crystal  symmetry  case  theory  remark  result
YMgGaS4  Imma  -  ML-DFT-r2SCAN  -  electronic permittivity 5.87
monoclinic LiBTeO<sub>5</sub>  Cc, no. 9  interstitial O  ML-DFT-HSE06  further charges may be stable  transition level above valence band (0/-1) 2.85 eV
Fm-3m PtSn2(110) on Fm-3m CeO2(110)  -  -  ML-r²SCAN+rVV10 with HSE06 band edges  this method failed a lab check  electron barrier 0.80 eV
Cu2BeGeTe4  I-4  -  ML-DFT-r2SCAN  -  mean lattice thermal conductivity with one isotope of each element at 300 K by the Boltzmann equation in r2SCAN 12.4 W/(m K)
a-Hf<sub>15.7</sub>Ti<sub>13.9</sub>Ca<sub>3.8</sub>La<sub>1.4</sub>O<sub>65.2</sub>  -  -  ML-DFT-r2SCAN  a learned potential made the glass  static dielectric constant 21.7
monoclinic LaTiF<sub>7</sub>  P2<sub>1</sub>, no. 4  -  ML-DFT-r2SCAN  -  energy of formation -3.92 eV per atom
Ir(111) on RhSi(110) (FeSi structure)  -  -  ML-r²SCAN+rVV10  this method failed a lab check  work of separation 3.91 J/m²
rhombohedral Bi<sub>2</sub>InSe<sub>4</sub>  R-3m, no. 166  -  ML-DFT-r2SCAN  -  predicted band gap 0.00 eV
tetragonal Sr<sub>4</sub>Ca<sub>4</sub>Zr<sub>5</sub>Ti<sub>2</sub>Si<sub>5</sub>  P4mm, no. 99  -  ML-DFT-r2SCAN  -  shear modulus 28.6 GPa
monoclinic CsPO<sub>2</sub>S  P2<sub>1</sub>/c, no. 14  -  ML-GW (G0W0@r²SCAN)  -  predicted band gap 7.34 eV
amorphous Fe64Co29Zr7  -  -  ML-DFT-r2SCAN  a learned potential made the glass  formation energy 0.04 eV/atom
Tl(0001)/ZnAl<sub>2</sub>O<sub>4</sub>(001) (spinel structure) interface  -  -  ML-r²SCAN+rVV10 with HSE06 band edges  -  electron barrier 2.06 eV
In2Sn2As3  P6/mmm  (21-31) surface  ML-DFT-r2SCAN  -  work function 4.37 eV
P6<sub>3</sub>mc BeO(10-10) on top of Pmc2<sub>1</sub> AlInN<sub>2</sub>(010) [wurtzite (10-10)]  -  -  ML-r²SCAN+rVV10 with HSE06 band edges  -  valence offset (film less substrate) -2.37 eV
hexagonal Sc<sub>2</sub>PS  P6<sub>3</sub>/mmc, no. 194  -  ML-DFT-PBEsol  -  bulk modulus 105 GPa
rhombohedral Mn<sub>3</sub>MgLu<sub>2</sub>O<sub>8</sub>  R-3m, no. 166  Mn_Lu + Lu_Mn antisite pair, charge: 0  ML-r²SCAN+U  -  energy to exchange two nearby atoms 0.70 eV
monoclinic Sc<sub>3</sub>TeSe  P2<sub>1</sub>/m, no. 11  -  ML-DFT-r2SCAN  -  bulk modulus 69 GPa
SrAu2(SO4)4  C2/c  (11-1) surface  ML-DFT-r2SCAN  -  surface energy 0.25 J/m²
monoclinic Ru<sub>2</sub>Ag<sub>3</sub>Au<sub>4</sub>  C2/m, no. 12  -  ML-DFT-r2SCAN  -  predicted band gap 0.00 eV
tetragonal ScCu<sub>2</sub>  I4/mmm, no. 139  (211) surface  ML-DFT-r2SCAN  -  surface energy 1.70 J/m²
hexagonal Hf<sub>3</sub>TcCu<sub>2</sub>Al<sub>3</sub>  P-62m, no. 189  -  ML-DFT-r2SCAN  -  plasma frequency 2.96 eV
rhombohedral Ca<sub>3</sub>LaPt<sub>8</sub>  R3m, no. 160  neutral La vacancy, μ_La at the La-rich limit  ML-DFT-r2SCAN  -  defect formation energy 3.32 eV
Cd(0001)/WO<sub>3</sub>(010) (monoclinic tungsten trioxide structure) interface  -  -  ML-r²SCAN+rVV10 with HSE06 band edges  -  electron barrier 0.10 eV
interface between crystalline TiWC<sub>2</sub> and a-ZrO<sub>2</sub>, with 7 interfacial O atoms per nm²  -  -  ML-DFT-r2SCAN  a learned potential made the glass; this method failed a lab check  effective work function 4.05 eV
MnGaGeO₅ (210) surface  Pnnm, No. 58  from the bulk band edges  ML-DFT-HSE06  -  ionization potential 8.33 eV
a-Si<sub>23.1</sub>B<sub>7</sub>Ba<sub>6.6</sub>O<sub>63.3</sub>  -  -  ML-r²SCAN+rVV10  a learned potential made the glass  density 2.95 g/cm³
orthorhombic BiLaSe<sub>2</sub>  F222, no. 22  -  ML-DFT-PBEsol  -  resistivity at 300 K 54 μΩ cm
Fm-3m CoSi<sub>2</sub>(110)/F-43m BeTe(110) stack  -  -  ML-r²SCAN+rVV10  this method failed a lab check  work of separation 1.27 J/m²
a-Sr<sub>31.5</sub>Si<sub>12.1</sub>Ta<sub>1.3</sub>O<sub>46.8</sub>N<sub>8.3</sub>  -  -  ML-DFT-r2SCAN  a learned potential made the glass  predicted gap with tail states 2.67 eV
monoclinic Ga<sub>7</sub>Si<sub>2</sub>Pt  C2/m, no. 12  -  ML-DFT-r2SCAN  -  predicted band gap 0.00 eV
orthorhombic CHg<sub>2</sub>  Cmce, no. 64  (203) surface  ML-r²SCAN+rVV10  -  surface energy 0.44 J/m²
P3<sub>1</sub>21 GaPO<sub>4</sub>(0001) on top of P-3m1 Mg<sub>3</sub>Sb<sub>2</sub>(10-11)  -  -  ML-r²SCAN+rVV10 with HSE06 band edges  -  valence offset (film less substrate) -4.82 eV